Within ML-r²SCAN+rVV10, bilayer VOF3 (remark: this method failed a lab check) is found to have a work of adhesion (W_ad) of 0.230 J/m².

bilayer TiTeSe was studied in ML-r²SCAN+rVV10 (remark: this method failed a lab check), where its work of adhesion (W_ad) equals 0.331 J/m².

Within ML-r²SCAN+rVV10, bilayer NaTi2O4(OH) (remark: this method failed a lab check) is found to have a work of adhesion (W_ad) of 0.502 J/m².

Within ML-r²SCAN+rVV10, 2L-PdSeO3 (remark: this method failed a lab check) is found to have a work of adhesion (W_ad) of 0.408 J/m².

Within ML-r²SCAN+rVV10, 2L-AgGaAs2Se6 (remark: this method failed a lab check) is found to have a work of adhesion (W_ad) of 0.278 J/m².

Within ML-r²SCAN+rVV10, 2L-Nb3SiTe6 (remark: this method failed a lab check) is found to have a work of adhesion (W_ad) of 0.360 J/m².

2L-TiVTe4 was studied in ML-r²SCAN+rVV10 (remark: this method failed a lab check), where its work of adhesion (W_ad) equals 0.362 J/m².

2L-ReH2Cl6 was studied in ML-r²SCAN+rVV10 (remark: this method failed a lab check), where its work of adhesion (W_ad) equals 0.205 J/m².

bilayer MgIn2Te4 (group 186) was studied in ML-r²SCAN+rVV10 (remark: this method failed a lab check), where its work of adhesion (W_ad) equals 0.241 J/m².

2L-AlTe was studied in ML-r²SCAN+rVV10 (remark: this method failed a lab check), where its work of adhesion (W_ad) equals 0.215 J/m².

Within ML-r²SCAN+rVV10, 2L-Nb2SiTe4 (remark: this method failed a lab check) is found to have a work of adhesion (W_ad) of 0.327 J/m².

Within ML-r²SCAN+rVV10, bilayer PtF4 (remark: this method failed a lab check) is found to have a work of adhesion (W_ad) of 0.307 J/m².

bilayer ZrTe was studied in ML-r²SCAN+rVV10 (remark: this method failed a lab check), where its work of adhesion (W_ad) equals 0.493 J/m².

2L-AlTeI was studied in ML-r²SCAN+rVV10 (remark: this method failed a lab check), where its work of adhesion (W_ad) equals 0.187 J/m².

bilayer TaNi2Te2 was studied in ML-r²SCAN+rVV10 (remark: this method failed a lab check), where its work of adhesion (W_ad) equals 0.371 J/m².

2L-TiTe5 was studied in ML-r²SCAN+rVV10 (remark: this method failed a lab check), where its work of adhesion (W_ad) equals 0.291 J/m².

2L-Pb5S2I6 was studied in ML-r²SCAN+rVV10 (remark: this method failed a lab check), where its work of adhesion (W_ad) equals 0.220 J/m².

2L-TaSe2Br2 was studied in ML-r²SCAN+rVV10 (remark: this method failed a lab check), where its work of adhesion (W_ad) equals 0.231 J/m².

bilayer Hg3AsSe4Pd was studied in ML-r²SCAN+rVV10 (remark: this method failed a lab check), where its work of adhesion (W_ad) equals 0.417 J/m².

bilayer Ti2PTe2 was studied in ML-r²SCAN+rVV10 (remark: this method failed a lab check), where its work of adhesion (W_ad) equals 0.371 J/m².

2L-Ti2PSe2 was studied in ML-r²SCAN+rVV10 (remark: this method failed a lab check), where its work of adhesion (W_ad) equals 0.374 J/m².

Within ML-r²SCAN+rVV10, 2L-GeSb (remark: this method failed a lab check) is found to have a work of adhesion (W_ad) of 0.311 J/m².

bilayer AuI was studied in ML-r²SCAN+rVV10 (remark: this method failed a lab check), where its work of adhesion (W_ad) equals 0.262 J/m².

2L-VNiTe5 was studied in ML-r²SCAN+rVV10 (remark: this method failed a lab check), where its work of adhesion (W_ad) equals 0.374 J/m².

Within ML-r²SCAN+rVV10, 2L-Bi2MnSe4 (remark: this method failed a lab check) is found to have a work of adhesion (W_ad) of 0.297 J/m².

bilayer IAsSe was studied in ML-r²SCAN+rVV10 (remark: this method failed a lab check), where its work of adhesion (W_ad) equals 0.267 J/m².

2L-GaOSe was studied in ML-r²SCAN+rVV10 (remark: this method failed a lab check), where its work of adhesion (W_ad) equals 0.318 J/m².

Within ML-r²SCAN+rVV10, bilayer PbS2 (remark: this method failed a lab check) is found to have a work of adhesion (W_ad) of 0.324 J/m².

2L-CrSe was studied in ML-r²SCAN+rVV10 (remark: this method failed a lab check), where its work of adhesion (W_ad) equals 0.410 J/m².

Within ML-r²SCAN+rVV10, 2L-CrBiS3 (remark: this method failed a lab check) is found to have a work of adhesion (W_ad) of 0.324 J/m².

2L-AgBH3Br was studied in ML-r²SCAN+rVV10 (remark: this method failed a lab check), where its work of adhesion (W_ad) equals 0.220 J/m².

Within ML-r²SCAN+rVV10, 2L-PtBr2 (remark: this method failed a lab check) is found to have a work of adhesion (W_ad) of 0.270 J/m².